Estimates, from a fitted model

Columns: ML-estimated fundamental band gap [electronvolts]; ML-estimated energy of formation [eV/atom]; ML-estimated thermal conductivity [W m⁻¹ K⁻¹]
Sr4S7 = 2.59 -1.8 2.45
RbAs3PbS6 = 1.95 -0.44 0.60
CrMo3Te8 = 0.37 -0.30 5.3
V6Sm4O21 = 3.12 -3.0 4.04
NaYW4O10 = 1.12 -2.4 3.78
AlBa3O4Cl = 5.14 -3.2 1.41
MoBr5 = 1.33 -0.57 1.19
Si1.5Re3.5H8Cl4 = 3.67 -0.41 2.42
Bi4Nb6Sr4Cs4O27 = 3.21 -2.5 0.96
Ti2Gd2Se2O5 = 1.17 -3.1 2.44
CrAgB2S6 [P2/c] = 1.39 -0.53 1.78
Rb0.9K0.1YSiSe4 = 2.67 -1.4 0.99
B0.05Ga0.95TaO4 = 4.55 -2.8 3.69
TlSiS3 = 2.59 -0.65 0.91
Mn2Cr0.98Fe0.02Pb2O9 = 1.56 -1.7 1.43
Zn2Si3Hg4Te12 = 1.15 -0.26 0.70